Estimated by a model fitted to DFT

ML-r2SCAN run on TiO2 [P42/mnm], interstitially diffusing Mo with charge +4, rutile finished: kinetic barrier to long-range diffusion = 1.52 eV
surrogate r2SCAN run on ZrO2, -6 state of substitutional Ca on the Zr sublattice diffusing with a Zr vacancy, tetragonal finished: activation energy for migration = 2.98 eV
ML-predicted r2SCAN run on SiC [P63mc], Ta migration by the vacancy mechanism, 4H, on Si's site, paired with a vacancy of Si, charge +1 finished: kinetic barrier to long-range diffusion = 5.61 eV
ML-estimated HSE06 run on α-Ge, complex of a V_Ge vacancy and interstitial N finished: binding energy (positive if they attract) (v_Ge(-2) + N_i(0) → v_Ge–N_i(-2)) = 1.97 eV
ML-r2SCAN run on Au [Fm-3m], Ga(Au) diffusing via V(Au), fcc finished: rate-limiting migration barrier = 0.43 eV
estimated HSE06 run on monoclinic HfO2, complex of a Be_Hf substitution and Si at an O site finished: energy gain upon Be_Hf(-2) + Si_O(0) → Be_Hf–Si_O(-2) = 1.87 eV
estimated HSE06 run on HfZrO4 [Pc], substitutional Si on the Zr site in the first coordination shell of the Mn_Zr substitutional defect, an ordered alloy (remark: shallow levels aren't counted) finished: -2/-3 charge-state transition energy above the VBM = 4.54 eV
surrogate r2SCAN run on Al2O3, Te_int [+6], corundum finished: long-range migration barrier = 4.9 eV
ML-predicted HSE06 run on In0.5Ga0.5As, with In and Ga in alternate (001) planes (the real alloy is mostly random), V_In defect paired with Cl at an interstitial site at nearest-neighbour distance (remark: shallow levels aren't counted) finished: transition level above valence band (0/-1) = 0.3 eV
ML-HSE06 run on h-BN, Ba occupying one B site immediately neighbouring a vacancy left by a missing N atom finished: energy lowering upon pairing, Ba_B(+1) + v_N(+1) → Ba_B–v_N(+2) = 3.25 eV
estimated HSE06 run on C [Fd-3m], complex of Lu at a C site and a K_i interstitial (remark: shallow levels aren't counted) finished: +1/0 thermodynamic level (from VBM) = 1.83 eV
ML-HSE06 run on wurtzite ZnO, nearest-neighbor pair of a Cu interstitial and F replacing an O atom (remark: shallow levels aren't counted) finished: ε(+3/+2) above the valence band maximum = 0.36 eV
ML-predicted r2SCAN run on zircon, ZrSiO4, interstitial As atoms [-1] finished: hopping barrier for long-range diffusion = 0.62 eV
ML-estimated HSE06 run on periclase (MgO), nearest-neighbour pair of substitutional Se on the O site and a single Sr atom replacing Mg (remark: shallow levels aren't counted) finished: (+4/+3) level measured from the valence band maximum = 0.06 eV
ML-predicted HSE06 run on wurtzite GaN, one K atom in an interstitial position paired with Cd on the Ga sublattice at nearest-neighbour distance (remark: shallow levels aren't counted) finished: position of the +1/0 level above the VBM = 0.05 eV
ML-estimated HSE06 run on cubic InP [F-43m], Ga_In-Se_P pair finished: stabilization energy of the pair in Ga_In(0) + Se_P(+1) → Ga_In–Se_P(+1) = -0.01 eV
surrogate HSE06 run on bixbyite In2O3, complex of an interstitial N atom and Br substituting for O at nearest-neighbour separation finished: binding energy (positive if they attract) (Br_O(+1) + N_i(0) → Br_O–N_i(+1)) = -0.22 eV
ML-estimated HSE06 run on bixbyite Y2O3, Cu atom at an interstitial site carrying total charge 0 finished: migration barrier = 0.77 eV
estimated HSE run on diamond cubic Si [Fd-3m], In on Si's site next to interstitial vanadium (V, which isn't a vacancy) finished: binding energy (positive if they attract) (In_Si(-1) + vanadium_i(+1) → In_Si–vanadium_i(0)) = 0.7 eV
ML-estimated HSE06 run on 2H-MoS2, interstitial N beside a C_S substitution (remark: shallow levels aren't counted) finished: +1/0 level relative to the VBM = 0.3 eV
surrogate HSE06 run on 2H-WSe2 [P63/mmc], first-neighbour pair formed by C on the W sublattice and the S_Se substitutional defect finished: binding energy with the Fermi level at the valence band's top = 0.03 eV
estimated HSE06 run on α-quartz SiO2 [P3221], Al on the Si site next to Fe on the Si site finished: association energy for Al_Si(0) + Fe_Si(+1) → Al_Si–Fe_Si(+1) = 0.57 eV
surrogate HSE06 run on wurtzite BeO [P63mc], one Te atom in place of a host O atom directly beside Re on the Be sublattice (remark: shallow levels aren't counted) finished: +5/+4 level, VBM-referenced = 0.15 eV
ML-predicted HSE06 run on HfSiO4 [I41/amd], nearest-neighbor pair of a chlorine interstitial and molybdenum substituting for silicon finished: energy gain upon Mo_Si(0) + Cl_i(-1) → Mo_Si–Cl_i(-1) = 1.19 eV
ML-estimated HSE06 run on zinc-blende ZnS [F-43m], vacant S site next to a Cu_i interstitial (remark: shallow levels aren't counted) finished: ε(+3/+1) above the valence band maximum = 0.74 eV
surrogate HSE06 run on rutile SnO2, interstitial manganese beside a fluorine interstitial finished: binding energy (attraction positive) for F_i(0) + Mn_i(+3) → F_i–Mn_i(+3) = 1.23 eV
ML-HSE06 run on zinc-blende SiGe [F-43m], As substituting for Si next to a Fe atom at an interstitial site, an ordered alloy finished: binding energy (positive if they attract) (As_Si(+1) + Fe_i(+1) → As_Si–Fe_i(+2)) = -0.34 eV
ML-estimated r2SCAN run on quartz-type GeO2, +3 state of interstitially diffusing Lu finished: kinetic barrier to long-range diffusion = 0.66 eV
surrogate HSE06 run on cubic Sc2O3 [Ia-3], complex of substitutional La on the Sc sublattice and a missing O atom finished: binding energy, neutral complex from neutral partners = 0.31 eV
ML-r2SCAN run on ZnSe [F-43m], Si in interstitial configuration [+1], zinc-blende finished: migration energy = 0.63 eV
ML-estimated HSE06 run on wurtzite AlN, Fe_Al-K_Al complex (remark: shallow levels aren't counted) finished: thermodynamic -1/-2 level above the valence band = 2.13 eV
surrogate HSE06 run on B3 AlAs, first-neighbour pair formed by F at a site normally held by As and Cl at a site normally held by As finished: pair binding energy at total charge +4 = -0.84 eV